Predictions of a model fitted to DFT for materials that may not exist (not first-principles results):

an ML model of a learned potential run on amorphous 66.7SiO2·20.7Al2O3·7.3Sc2O3·5.3Y2O3 finished: mass density ρm = 2.77 g cm⁻³
ML-r2SCAN+rVV10 run on P63/mmc Cd(0001) on P63mc AlN(11-20) (remark: this method failed a lab check) finished: work per unit area to separate the interface into two free surfaces = 0.92 J/m2
ML-HSE06 run on ThPaB4N3F in Pmn2_1 finished: predicted band gap = 0.00 eV
ML-r2SCAN+U on a learned potential's paths run on β-ZnMoO4, oxygen vacancy (v_O) diffusion, ion charge: -2, path: the easiest finished: diffusion barrier = 0.96 eV
ML-r2SCAN+rVV10 with HSE06 band edges run on hexagonal La(0001) on hexagonal ZnO(11-20) (remark: this method failed a lab check) finished: n-type Schottky barrier = -0.08 eV
ML-r2SCAN+U and PBEsol+U run on ZnLa2FeS5 in I4/mcm finished: optical permittivity ε_opt = 9.8
ML-r2SCAN+rVV10 with HSE06 band edges run on tetragonal ZnSiAs2(100)/HfO2(010) [Pbca] stack finished: band offset VBM(film) − VBM(substrate) = 4.05 eV
ML-r2SCAN+rVV10 with HSE06 band edges run on Ni(111)/BAs(110) interface finished: n-type Schottky barrier = 1.48 eV
an ML model of a learned potential run on amorphous 32.8La2O3·54SiO2·13.1Y2O3 finished: mass density ρm = 4.88 g cm⁻³
ML-r2SCAN run on Na2UB2O7 in C2/c (remark: without LO-TO splitting) finished: maximum zone-center phonon frequency (no LO-TO splitting) = 1370 cm^-1
ML-r2SCAN run on film of crystalline OsW on a-HfSiO4 (remark: a learned potential made the glass; this method failed a lab check) finished: Φm,eff = 4.66 eV
ML-r2SCAN run on a-Al0.67Zr0.33O0.512N0.768 (remark: a learned potential made the glass) finished: εs = 16.2